Machine-learning estimates for known or invented materials (not calculations)

an ML model of a dielectric-dependent hybrid+SOC gives a PbHfO3/LaGaO3 heterostructure, coherently strained to (001)-oriented KTa0.5Nb0.5O3 (remark: this method failed a lab check) a barrier height for holes going from PbHfO3 to LaGaO3 of 0.78 eV.
an ML model of a dielectric-dependent hybrid+SOC predicts that a SrHf0.75Zr0.25O3/Y0.5Bi0.5Al0.25Lu0.75O3 heterostructure, coherently strained to (001)-oriented SrTiO3 (remark: this method failed a lab check) has a barrier height for holes going from SrZr0.25Hf0.75O3 to Y0.5Bi0.5Al0.25Lu0.75O3 of -1.59 eV.
an ML model of a dielectric-dependent hybrid+SOC predicts that a β-AlGaO3/β-Al0.25In0.25Ga1.5O3 heterostructure, coherently strained to (001)-oriented β-Ga2O3 (remark: this method failed a lab check) has a barrier height for holes going from β-AlGaO3 to β-Al0.25In0.25Ga1.5O3 of -0.12 eV.
an ML model of a dielectric-dependent hybrid+SOC gives Ca0.5Pb0.5Zr0.5Hf0.5O3/KTaO3 on SrTiO3(001) (remark: this method failed a lab check) a barrier height for holes going from Ca0.5Pb0.5Zr0.5Hf0.5O3 to KTaO3 of 1.33 eV.
an ML model of a dielectric-dependent hybrid+SOC predicts that an AgTaO3/AgSb0.75Nb0.25O3 heterostructure, coherently strained to (001)-oriented Ba0.5Sr0.5Zr0.25Sn0.75O3 (remark: this method failed a lab check) has a barrier height for holes going from AgTaO3 to AgNb0.25Sb0.75O3 of -0.01 eV.
an ML model of a dielectric-dependent hybrid+SOC predicts that a PbZrO3/KNbO3 heterostructure, coherently strained to (001)-oriented Ba0.5Pb0.5Zr0.25Sn0.75O3 (remark: this method failed a lab check) has a barrier height for holes going from PbZrO3 to KNbO3 of 0.47 eV.
an ML model of a dielectric-dependent hybrid+SOC gives a BaGe0.5Ti0.5O3/BaSnO3 heterostructure, coherently strained to (001)-oriented PrScO3 (remark: this method failed a lab check) a barrier height for holes going from BaTi0.5Ge0.5O3 to BaSnO3 of 0.76 eV.
an ML model of a dielectric-dependent hybrid+SOC predicts that La0.5Bi0.5Ga0.5Sc0.5O3/Sr0.5Pb0.5ZrO3 on PbZr0.5Hf0.5O3(001) (remark: this method failed a lab check) has a barrier height for holes going from La0.5Bi0.5Ga0.5Sc0.5O3 to Sr0.5Pb0.5ZrO3 of -0.26 eV.
an ML model of a dielectric-dependent hybrid+SOC predicts that an AgSbO3/LaAlO3 heterostructure, coherently strained to (001)-oriented Na0.5Ag0.5SbO3 (remark: this method failed a lab check) has a barrier height for holes going from AgSbO3 to LaAlO3 of 0.60 eV.
an ML model of a dielectric-dependent hybrid+SOC gives a PbTiO3/NaSb0.25Nb0.75O3 heterostructure, coherently strained to (001)-oriented KTa0.25Nb0.75O3 (remark: this method failed a lab check) a barrier height for holes going from PbTiO3 to NaNb0.75Sb0.25O3 of 1.22 eV.
an ML model of a dielectric-dependent hybrid+SOC predicts that an AgTaO3/PbTi0.5Sn0.5O3 heterostructure, coherently strained to (001)-oriented La0.5Bi0.5ScO3 (remark: this method failed a lab check) has a barrier height for holes going from AgTaO3 to PbSn0.5Ti0.5O3 of -0.21 eV.
an ML model of a dielectric-dependent hybrid+SOC gives a SrHfO3/Ag0.5K0.5TaO3 heterostructure, coherently strained to (001)-oriented Sr0.5Pb0.5SnO3 (remark: this method failed a lab check) a barrier height for holes going from SrHfO3 to K0.5Ag0.5TaO3 of -0.64 eV.
an ML model of a dielectric-dependent hybrid+SOC predicts that a Na0.5K0.5SbO3/Bi0.5La0.5InO3 heterostructure, coherently strained to (001)-oriented PrScO3 (remark: this method failed a lab check) has a barrier height for holes going from K0.5Na0.5SbO3 to La0.5Bi0.5InO3 of -1.22 eV.
an ML model of a dielectric-dependent hybrid+SOC predicts that a CaSnO3/Ag0.5K0.5TaO3 heterostructure, coherently strained to (001)-oriented KTaO3 (remark: this method failed a lab check) has a barrier height for holes going from CaSnO3 to K0.5Ag0.5TaO3 of -0.90 eV.
an ML model of a dielectric-dependent hybrid+SOC predicts that a Pb0.5Sr0.5TiO3/NaNbO3 heterostructure, coherently strained to (001)-oriented PbSnO3 (remark: this method failed a lab check) has a barrier height for holes going from Sr0.5Pb0.5TiO3 to NaNbO3 of 0.69 eV.
an ML model of a dielectric-dependent hybrid+SOC gives a BiScO3/PbTiO3 heterostructure, coherently strained to (001)-oriented Ba0.5Sr0.5TiO3 (remark: this method failed a lab check) a barrier height for holes going from BiScO3 to PbTiO3 of -0.22 eV.
an ML model of a dielectric-dependent hybrid+SOC gives K0.5Na0.5Ta0.25Nb0.75O3/YSc0.5Lu0.5O3 on KNbO3(001) (remark: this method failed a lab check) a barrier height for holes going from K0.5Na0.5Ta0.25Nb0.75O3 to YSc0.5Lu0.5O3 of -0.15 eV.
an ML model of a dielectric-dependent hybrid+SOC predicts that a KSbO3/BiScO3 heterostructure, coherently strained to (001)-oriented LaAl0.75Sc0.25O3 (remark: this method failed a lab check) has a barrier height for holes going from KSbO3 to BiScO3 of -1.51 eV.
an ML model of a dielectric-dependent hybrid+SOC gives a LaSc0.75Al0.25O3/PbHfO3 heterostructure, coherently strained to (001)-oriented NdScO3 (remark: this method failed a lab check) a barrier height for holes going from LaAl0.25Sc0.75O3 to PbHfO3 of -0.81 eV.
an ML model of a dielectric-dependent hybrid+SOC gives a SrZrO3/PbSnO3 heterostructure, coherently strained to (001)-oriented LaScO3 (remark: this method failed a lab check) a barrier height for holes going from SrZrO3 to PbSnO3 of -1.03 eV.
an ML model of a dielectric-dependent hybrid+SOC gives a KTaO3/AgNbO3 heterostructure, coherently strained to (001)-oriented LaGaO3 (remark: this method failed a lab check) a barrier height for holes going from KTaO3 to AgNbO3 of -1.13 eV.
an ML model of a dielectric-dependent hybrid+SOC gives a β-Al1.5In0.25Ga0.25O3/β-Al1.25In0.5Ga0.25O3 heterostructure, coherently strained to (010)-oriented β-AlGaO3 (remark: this method failed a lab check) a barrier height for holes going from β-Al1.5In0.25Ga0.25O3 to β-Al1.25In0.5Ga0.25O3 of -0.09 eV.
an ML model of a dielectric-dependent hybrid+SOC predicts that a LaY0.5Al0.5O3/PbSnO3 heterostructure, coherently strained to (001)-oriented BaHf0.25Ti0.75O3 (remark: this method failed a lab check) has a barrier height for holes going from LaAl0.5Y0.5O3 to PbSnO3 of -0.57 eV.
an ML model of a dielectric-dependent hybrid+SOC predicts that LaScO3/PbTiO3 on LSAT(001) (remark: this method failed a lab check) has a barrier height for holes going from LaScO3 to PbTiO3 of -1.10 eV.
an ML model of a dielectric-dependent hybrid+SOC predicts that a β-Ga2O3/β-Al1.25In0.5Ga0.25O3 heterostructure, coherently strained to (010)-oriented β-Al0.5In0.25Ga1.25O3 (remark: this method failed a lab check) has a barrier height for holes going from β-Ga2O3 to β-Al1.25In0.5Ga0.25O3 of 0.15 eV.
an ML model of a dielectric-dependent hybrid+SOC predicts that NaTaO3/Sr0.5Pb0.5TiO3 on NaNb0.75Sb0.25O3(001) (remark: this method failed a lab check) has a barrier height for holes going from NaTaO3 to Sr0.5Pb0.5TiO3 of -1.57 eV.
an ML model of a dielectric-dependent hybrid+SOC predicts that a β-Ga1.25Al0.75O3/β-In0.5Al1.5O3 heterostructure, coherently strained to (010)-oriented β-Al0.5Ga1.5O3 (remark: this method failed a lab check) has a barrier height for holes going from β-Al0.75Ga1.25O3 to β-Al1.5In0.5O3 of 0.25 eV.
an ML model of a dielectric-dependent hybrid+SOC gives a KSbO3/Sr0.5Ba0.5TiO3 heterostructure, coherently strained to (001)-oriented PbSn0.5Ti0.5O3 (remark: this method failed a lab check) a barrier height for holes going from KSbO3 to Ba0.5Sr0.5TiO3 of -0.62 eV.
an ML model of a dielectric-dependent hybrid+SOC gives a Bi0.5La0.5InO3/PbSnO3 heterostructure, coherently strained to (001)-oriented KTaO3 (remark: this method failed a lab check) a barrier height for holes going from La0.5Bi0.5InO3 to PbSnO3 of 0.29 eV.
an ML model of a dielectric-dependent hybrid+SOC predicts that a PbZrO3/KTaO3 heterostructure, coherently strained to (001)-oriented LaScO3 (remark: this method failed a lab check) has a barrier height for holes going from PbZrO3 to KTaO3 of 0.84 eV.
an ML model of a dielectric-dependent hybrid+SOC predicts that a SrGeO3/NaSb0.5Ta0.5O3 heterostructure, coherently strained to (001)-oriented SrHfO3 (remark: this method failed a lab check) has a barrier height for holes going from SrGeO3 to NaTa0.5Sb0.5O3 of 0.64 eV.
an ML model of a dielectric-dependent hybrid+SOC gives a Ba0.5Pb0.5Hf0.5Ti0.5O3/Pb0.5Ca0.5HfO3 heterostructure, coherently strained to (001)-oriented PrScO3 (remark: this method failed a lab check) a barrier height for holes going from Ba0.5Pb0.5Hf0.5Ti0.5O3 to Ca0.5Pb0.5HfO3 of -0.50 eV.